formula & symmetry & case & theory & remark & result \\
\hline
CaScSn2 & Amm2 & - & ML-DFT (r2SCAN) & - & G 31.0 GPa \\
Ba0.5Pb0.5Zr0.25Ti0.75O3–BaxSr1−xTiO3 (x = 0.5) heterointerface (substrate: KTa0.25Nb0.75O3(001)) & - & - & an ML model of a dielectric-dependent hybrid + SOC & this method failed a lab check & conduction band offset E_c(Ba0.5Sr0.5TiO3) − E_c(Ba0.5Pb0.5Zr0.25Ti0.75O3) 0.13 eV \\
Ba2NdBiO6 & P21/c & (010) surface, from the bulk band edges & ML-hybrid DFT (HSE06) & 4f levels left out & ionization potential (IP) 6.77 eV \\
Sr2ZrF8 & P-421c & - & ML-DFT (r2SCAN) & - & bulk modulus B_0 70 GPa \\